{"formula": "Ru7CrSi8", "sg": "R3, no. 146", "xc": "ML-DFT (r2SCAN)", "hyperbolic bandwidth [eV]": 0.00}
{"formula": "TiNbSi2Ag9Rh2", "sg": "P4/mmm, no. 123", "xc": "ML-DFT (r2SCAN)", "hyperbolic bandwidth [eV]": 0.00}
{"formula": "Cu5HfPt2", "sg": "Imm2, no. 44", "xc": "ML-DFT (r2SCAN)", "hyperbolic bandwidth [eV]": 0.00}
{"formula": "PdY2B", "sg": "Amm2, no. 38", "xc": "ML-DFT (r2SCAN)", "hyperbolic bandwidth [eV]": 0.00}
{"formula": "NbPd4Au4", "sg": "I4/mmm", "xc": "ML-DFT (r2SCAN)", "hyperbolic bandwidth [eV]": 0.00}
{"formula": "Ta2Pr2Ge4B5", "sg": "P-1, no. 2", "xc": "ML-DFT (r2SCAN)", "hyperbolic bandwidth [eV]": 0.00}
{"formula": "Y3Ti2Si7Mo3Pd2", "sg": "Cmcm, no. 63", "xc": "ML-DFT (r2SCAN)", "hyperbolic bandwidth [eV]": 0.00}
{"formula": "Bi6MnSc3Sr3", "sg": "P4/nmm, no. 129", "xc": "ML-r²SCAN+rVV10", "hyperbolic bandwidth [eV]": 0.31}
{"formula": "PtPd2LaAs", "sg": "P4/nmm, no. 129", "xc": "ML-DFT (r2SCAN)", "hyperbolic bandwidth [eV]": 0.00}
{"formula": "NbTiSe5", "sg": "P-1, no. 2", "xc": "ML-r²SCAN+rVV10", "hyperbolic bandwidth [eV]": 0.33}
{"formula": "LaMgCuIn2", "sg": "I-4m2", "xc": "ML-DFT (r2SCAN)", "hyperbolic bandwidth [eV]": 0.00}
{"formula": "ScNb12Sn3", "sg": "Pmmm", "xc": "ML-DFT (r2SCAN)", "hyperbolic bandwidth [eV]": 0.00}